Surrogate-model predictions

Q: What does estimated r2SCAN give for S migration by the vacancy mechanism in SiC [P63mc] (4H, on Si's site, paired with a vacancy of Si, charge +2)?
A: The migration barrier is 5.96 eV.

Task: estimate the surrogate r2SCAN result for the As_O–V_O complex [+1] in ZrO2 [P21/c] (monoclinic).
Answer: migration barrier 2.61 eV

Q: What does ML-HSE06 give for the interstitial Ga atom carrying total charge +3 in diamond?
A: The long-range migration barrier is 2.26 eV.

Q: What does ML-estimated HSE06 give for Zr on interstitial sites, q = +4 in LiTaO3 [R3c] (rhombohedral)?
A: The migration enthalpy is 3.51 eV.

Task: estimate the surrogate r2SCAN result for Pd(i) with charge +4 in rutile TiO2.
Answer: migration barrier 1.64 eV

Q: What does ML-estimated HSE06 give for vacancy-assisted N on O sites (with V_O) in the +1 charge state in monoclinic HfO2?
A: The kinetic barrier to long-range diffusion is 2.36 eV.

Q: What does estimated r2SCAN give for Lu(i) with charge +3 in GaP [F-43m] (zinc-blende)?
A: The migration barrier is 1.8 eV.

Task: estimate the surrogate HSE06 result for Si_int in the -2 charge state in zinc-blende ZnTe.
Answer: migration barrier 0.95 eV